Neural-network predictions for materials that may not exist (not calculations)

We ran ML-r2SCAN with HSE06 band edges on dicobalt silicide on c-BN(001) (remark: this method failed a lab check) and found that its barrier height ΦBn is 3.47 eV.

When VPt2 on Ga2AsSb(110) is calculated with ML-r2SCAN with HSE06 band edges (remark: this method failed a lab check), the barrier height ΦBn is 0.17 eV.

We ran ML-r2SCAN with HSE06 band edges on Zr5Pb3 on zinc oxide (10-10) (remark: this method failed a lab check) and found that its barrier height ΦBn is -0.36 eV.

We ran ML-r2SCAN with HSE06 band edges on ErGa2 on AlN(000-1) (remark: this method failed a lab check; 4f levels left out) and found that its barrier height ΦBn is 2.43 eV.

We ran ML-r2SCAN with HSE06 band edges on YRh5 on germanium(110) (remark: this method failed a lab check) and found that its barrier height ΦBn is 0.63 eV.

We ran ML-r2SCAN with HSE06 band edges on vanadium tetraphosphide on 4H-SiC(0001) (remark: this method failed a lab check) and found that its barrier height ΦBn is 0.68 eV.

When YIr on Cd2SeTe(001) is calculated with ML-r2SCAN with HSE06 band edges (remark: this method failed a lab check), the barrier height ΦBn is -0.23 eV.

When TaNi3 on c-BN(110) is calculated with ML-r2SCAN with HSE06 band edges (remark: this method failed a lab check), the barrier height ΦBn is 3.03 eV.